# ML estimates for materials that may not exist

Cs2Mg2BeP6O20 (C2/m, No. 12) by ML-r2SCAN shifted to the HSE06 gap → birefringence at long wavelengths 0.0201
MnAlBO5 (P2/c) by ML-r2SCAN+U shifted to the HSE06 gap → birefringence at long wavelengths 0.160
Cs10Ru2S2O9 (Pc, No. 7) by ML-r2SCAN+rVV10 shifted to the HSE06 gap → birefringence at long wavelengths 0.058
NaCuPaO2S (P21/m, No. 11) by ML-r2SCAN shifted to the HSE06 gap → birefringence at long wavelengths 0.60
K2CeSc2Se6 (C2/m, No. 12) by ML-r2SCAN+rVV10 shifted to the HSE06 gap → birefringence at long wavelengths 0.29
C12H10BrCuZn6 (P-1) by ML-r2SCAN+rVV10 shifted to the HSE06 gap → birefringence at long wavelengths 0.159
K2Cd2SeO6 (R3, No. 146) by ML-r2SCAN shifted to the HSE06 gap → birefringence at long wavelengths 0.051
C12H9CdCl2N3 (P-1, No. 2) by ML-r2SCAN+rVV10 shifted to the HSE06 gap → birefringence at long wavelengths 0.46
Rb2CTeO6 (R3) by ML-r2SCAN shifted to the HSE06 gap → birefringence at long wavelengths 0.077
Ba2CuWO6 (C2/m, No. 12) by ML-r2SCAN shifted to the HSE06 gap → birefringence at long wavelengths 0.114
LaBiTe3 (R3m, No. 160) by ML-r2SCAN+rVV10 shifted to the HSE06 gap → birefringence at long wavelengths 0.150
Ra2FeTeO6 (I4/mmm, No. 139) by ML-r2SCAN+U shifted to the HSE06 gap → birefringence at long wavelengths 0.029
Cs3Sr2CaF9 (P-3m1, No. 164) by ML-r2SCAN shifted to the HSE06 gap → birefringence at long wavelengths 0.0011
Ag3(CO3)2 (P-1) by ML-r2SCAN+rVV10 shifted to the HSE06 gap → birefringence at long wavelengths 1.81
Zn2Ge3O8 (C2/m, No. 12) by ML-r2SCAN shifted to the HSE06 gap → birefringence at long wavelengths 0.040
PdSi4Se8 (P-4, No. 81) by ML-r2SCAN shifted to the HSE06 gap → birefringence at long wavelengths 0.188